Surrogate-model predictions for known or invented materials (not simulated directly)

compound & space group & method & estimated band gap [eV] \\
\hline
Ag$_3$NbTe$_3$Se & I4$_1$/amd & ML-HSE06 & 1.34 \\
Y$_3$SCl$_3$ & R$\bar{3}$ & ML-HSE06 & 0.13 \\
BiBa$_3$Rb$_8$As$_7$ & Pm & ML-HSE06 & 0.90 \\
CdLi$_2$P$_4$O$_{12}$ & Pnma & ML-HSE06 & 6.81 \\
Sr$_3$MnP$_6$Ir$_2$Ru$_3$ & I$\bar{4}$m2 & ML-HSE06 & 0.00 \\
Ni3NbN4 & Pmn21 & ML-HSE06 & 0.04 \\
InPoSe & P2$_1$/c & ML-GW (G0W0 from HSE06) & 1.11 \\
Ti$_2$SrO$_5$ & C2/m & ML-GW (G0W0 from r2SCAN) & 3.93 \\
Zr6FeSn4BiBr15 & P1 & ML-HSE06 & 1.17 \\
UGeI$_6$ & C2/m & ML-HSE06 & 1.89 \\
In$_3$LaO$_6$ & Ia$\bar{3}$ & ML-G0W0 with spin-orbit coupling & 3.23 \\
BiAg$_5$YKS$_6$ & P2$_1$ & ML-HSE06 & 1.75 \\
ZrMgAt$_6$ & P$\bar{3}$1c & ML-DD-RSH-CAM with spin-orbit coupling & 2.15 \\
strontium orthoplumbate (Sr$_2$PbO$_4$) & Cmce & ML-HSE06 & 2.78 \\
In$_{11}$TlAs$_{12}$Se$_{36}$ & P321 & ML-HSE06+D3 & 1.39 \\
C2O3 & P-421m & ML-GW (G0W0 from r2SCAN) & 8.34 \\
GaCa$_2$SbS$_5$ & C2/m & ML-HSE06 & 2.04 \\
GaIn$_2$Cr$_{10}$O$_{30}$ & R3 & ML-HSE06 & 3.02 \\
Sc2IrZrS6 & R3 & ML-HSE06 & 0.27 \\
HfNaCsCl$_6$ & P2$_1$3 & ML-HSE06 & 5.84 \\
InNaSeS & P3m1 & ML-HSE06 & 2.01 \\
N$_2$Te & C2/m & ML-HSE06 & 1.21 \\
Ta$_{32}$ZnCa$_7$O$_{88}$ & P312 & ML-HSE06 & 4.94 \\
yttrium molybdate (Y$_2$Mo$_3$O$_{12}$) & P$\bar{4}$2$_1$m & ML-HSE06 & 5.04 \\
CuAg$_2$GeS$_4$ & Pmn2$_1$ & ML-HSE06 & 0.00 \\
CrTeSeBr & P2$_1$/c & ML-HSE06 & 1.57 \\
KH2PO4 & Fdd2 & ML-HSE06 & 7.40 \\
GeC & R3m & ML-DD-r2SCANH & 2.90 \\
PtTi9O20 & Cmmm & ML-HSE06 & 2.60 \\
BeNa$_2$H$_4$ & R$\bar{3}$ & ML-HSE06 & 5.82 \\
SnThTe & P4/nmm & ML-HSE06 & 0.00 \\
Y$_3$AsTe$_3$ & P2$_1$/m & ML-HSE06 with spin-orbit coupling & 0.16 \\